## Al2SiO5 (space group Pnma), V_O, optimal growth conditions for forming the defect
ML-r2SCAN with HSE06 band edges results
remark: further charges may be stable
formation energy with the Fermi level at midgap: 1.38 eV

## CGeO4 (space group P3_121), (0001)-oriented surface
ML-r2SCAN results
ionization potential: 8.26 eV

## Th6Mn3Sb3N7 (space group P1), interstitial N diffusion, path: the easiest
ML-r2SCAN on a learned potential's paths results
migration energy barrier: 0.91 eV

## Si0.25Ge0.75/Si0.71875Ge0.28125 heterojunction, coherently strained to (110)-oriented Ge
ML-HSE06 with spin–orbit coupling results
remark: this method failed a lab check
CBM of Si0.71875Ge0.28125 relative to Si0.25Ge0.75: -0.27 eV

## In0.0625Al0.9375As0.0625P0.9375/germanium heterojunction, coherently strained to (110)-oriented Si0.71875Ge0.28125
ML-HSE06 with spin–orbit coupling results
remark: this method failed a lab check
VBM of In0.0625Al0.9375As0.0625P0.9375 relative to Ge: -1.74 eV

## Cu4SiP8 (space group I4_1/a), Se_P
ML-HSE06 results
remark: further charges may be stable
(0/−1) defect level above the top of the valence band: 1.55 eV

## InP0.9375Sb0.0625/In0.9375Ga0.0625As heterojunction, coherently strained to (001)-oriented InP
ML-HSE06 with spin–orbit coupling results
remark: this method failed a lab check
CBM of In0.9375Ga0.0625As relative to InP0.9375Sb0.0625: -0.41 eV

## BeZn16Hg7O24 (space group C2/m)
ML-r2SCAN+rVV10 results
K0: 123 GPa